Estimated by a model fitted to DFT

| Crystal | Theory | Remark | Result |
|---|---|---|---|
| hexagonal TiSe(10-10) on a monoclinic ZnWO4(111) substrate | ML-r2SCAN+rVV10 | this method failed a lab check: work of separation | ideal work of separation (W_sep) 0.76 J m-2 |
| rock-salt NiO(100) on a cubic Li2AgSb(100) substrate | ML-r2SCAN+rVV10 | - | ideal work of separation (W_sep) 0.98 J m-2 |
| cubic DyH2(110) on a cubic ZrN(100) substrate | ML-r2SCAN+rVV10 | - | ideal work of separation (W_sep) 1.55 J m-2 |
| rhombohedral Ni3S2(10-11) on a monoclinic Ni5Ge3(100) substrate | ML-r2SCAN+rVV10 | - | ideal work of separation (W_sep) 2.2 J m-2 |
| I41/amd Mo2N(100) on P-6m2 LiPd(10-10) | ML-r2SCAN+rVV10 | - | ideal work of separation (W_sep) 3.02 J m-2 |
| Fd-3m HfW2(100) on P4/nmm LiOH(001) | ML-r2SCAN+rVV10 | this method failed a lab check: work of separation | ideal work of separation (W_sep) 1.21 J m-2 |
| P-6m2 WC(10-11) on P63/m PrBr3(10-10) | ML-r2SCAN+rVV10 | this method failed a lab check: work of separation | ideal work of separation (W_sep) 0.86 J m-2 |
| cubic YSb(100) on a rhombohedral Ca2AsI(10-14) substrate | ML-r2SCAN+rVV10 | this method failed a lab check: work of separation | ideal work of separation (W_sep) 1.09 J m-2 |
| monoclinic V2O5(001) on a monoclinic PrCuS2(001) substrate | ML-r2SCAN+rVV10 | - | ideal work of separation (W_sep) 0.96 J m-2 |
| body-centered tetragonal In(001) on an orthorhombic Ca2SiO4(100) substrate | ML-r2SCAN+rVV10 | this method failed a lab check: work of separation | ideal work of separation (W_sep) 0.75 J m-2 |
| rock-salt ThSe(100) on a half-Heusler VFeSb(100) substrate | ML-r2SCAN+rVV10 | this method failed a lab check: work of separation | ideal work of separation (W_sep) 2.55 J m-2 |
| P3221 SiO2(10-10) on C2/c Nb2O5(100) | ML-r2SCAN+rVV10 | - | ideal work of separation (W_sep) 3.32 J m-2 |
| cubic V3Sb(111) on a Td-WTe2(001) substrate | ML-r2SCAN+rVV10 | - | ideal work of separation (W_sep) 1.85 J m-2 |
| fcc Al(100) on an orthorhombic YGe(111) substrate | ML-r2SCAN+rVV10 | - | ideal work of separation (W_sep) 1.79 J m-2 |
| tetragonal CsAgO(110) on a monoclinic YTaO4(001) substrate | ML-r2SCAN+rVV10 | - | ideal work of separation (W_sep) 0.45 J m-2 |
| hexagonal Ru(0001) on an orthorhombic La3TaO7(110) substrate | ML-r2SCAN+rVV10 | this method failed a lab check: work of separation | ideal work of separation (W_sep) 1.12 J m-2 |
| hexagonal YB2(10-10) on a CrB-type NiB(010) substrate | ML-r2SCAN+rVV10 | - | ideal work of separation (W_sep) 3.9 J m-2 |
| cubic Ni3Ge(110) on a cubic KHgF3(110) substrate | ML-r2SCAN+rVV10 | this method failed a lab check: work of separation | ideal work of separation (W_sep) 2.29 J m-2 |
| Fm-3m Cu(100) on Amm2 KNbO3(100) | ML-r2SCAN+rVV10 | this method failed a lab check: work of separation | ideal work of separation (W_sep) 0.43 J m-2 |
| I41md NbP(001) on P-421c Pd4S(100) | ML-r2SCAN+rVV10 | - | ideal work of separation (W_sep) 4.26 J m-2 |
| fcc Pt(100) on a rock-salt KF(100) substrate | ML-r2SCAN+rVV10 | this method failed a lab check: work of separation | ideal work of separation (W_sep) 0.4 J m-2 |
| CsCl-type YbIn(111) on a hexagonal Re(10-10) substrate | ML-r2SCAN+rVV10 | - | ideal work of separation (W_sep) 3.16 J m-2 |
| tetragonal Ba4Sb2O(101) on a cubic Rb2S(111) substrate | ML-r2SCAN+rVV10 | - | ideal work of separation (W_sep) 0.5 J m-2 |
| cubic Cu3Au(100) on a MAX-phase Ti2GaN(0001) substrate | ML-r2SCAN+rVV10 | - | ideal work of separation (W_sep) 4.56 J m-2 |
| rhombohedral PdCoO2(0001) on a tetragonal Zr3Te(101) substrate | ML-r2SCAN+rVV10 | - | ideal work of separation (W_sep) 4.49 J m-2 |
| OsO2(110) (rutile structure) covered by Zr(0001) | ML-r2SCAN+rVV10 | this method has passed no lab check, and failed one on pairs that react | separation work 5.51 J m-2 |
| Pm-3m ScPt3(110) on I4/mmm TiH2(101) | ML-r2SCAN+rVV10 | - | ideal work of separation (W_sep) 3.5 J m-2 |
| B2 VTc(111) on a fluorite-type NiSi2(111) substrate | ML-r2SCAN+rVV10 | - | ideal work of separation (W_sep) 4.33 J m-2 |
| Immm Nb3B4(001) on Fm-3m Al(100) | ML-r2SCAN+rVV10 | - | ideal work of separation (W_sep) 3.52 J m-2 |
| Ni2Si(101) (Co2Si structure) covered by K(110) | ML-r2SCAN+rVV10 | this method has passed no lab check, and failed one on pairs that react | separation work 1.27 J m-2 |
| TiSi2(010) (Cmcm) on a cubic BaO(100) substrate | ML-r2SCAN+rVV10 | this method failed a lab check: work of separation | ideal work of separation (W_sep) 1.08 J m-2 |
| MgB2(10−11) (aluminium diboride structure) covered by Ti(0001) | ML-r2SCAN+rVV10 | this method has passed no lab check, and failed one on pairs that react | separation work 3.98 J m-2 |